Neural-network predictions (not first-principles results):

When a NbAu₂/InGaAs₂(110) Schottky contact is calculated with ML-r²SCAN with HSE06 band edges (remark: this method failed a lab check), the barrier height ΦBn is -0.04 eV.
When orthorhombic TaSb₂ in No. 70 is calculated with ML-r²SCAN, the shear modulus G is 66 GPa.
We ran ML-r²SCAN on orthorhombic TiLaO₃ in No. 62 and found that its predicted Eg is 0.10 eV.
When monoclinic ZnFe₂Nb₂O₁₀H₂ in No. 14 is calculated with ML-r²SCAN+U, the ΔHf is -2.08 eV/atom.
We ran ML-r²SCAN on Ag2AlO2 in R-3m and found that its ΔHf is -1.69 eV/atom.
We ran ML-r²SCAN+rVV10 with HSE06 band edges on ML PtTe₂ supported on Nb(110) (remark: this method failed a lab check) and found that its barrier height ΦBn is 1.03 eV.
When hexagonal La₄K₂TeI₃ in No. 187 is calculated with ML-r²SCAN+rVV10, the bulk elastic modulus is 27.6 GPa.
When the InAs₁₋ₓPₓ (x = 0.5625)/GaAs₁₋ₓSbₓ (x = 0.4375) heterojunction, strained to InP (001) is calculated with ML-HSE06+SOC (remark: this method failed a lab check), the CBM of GaAs₀.₅₆₂₅Sb₀.₄₃₇₅ relative to InAs₀.₄₃₇₅P₀.₅₆₂₅ is 0.31 eV.
We ran ML-r²SCAN on I-doped Cu at 400 K and found that its grain-boundary segregation free energy ΔG_seg is -1.32 eV.
We ran ML-r²SCAN+U on KLiTi2Sn4O12 in Cmm2 and found that its ΔHf is -2.32 eV/atom.
We ran ML-r²SCAN on Sb₃Ti on top of a-ZrO₂ (remark: a learned potential made the glass; this method failed a lab check) and found that its effective work function (EWF) is 4.30 eV.
We ran ML-r²SCAN+rVV10 on Sb₂S₃(100) covered by Rb₂S(110) (remark: this method failed a lab check) and found that its W_sep is 0.48 J m⁻².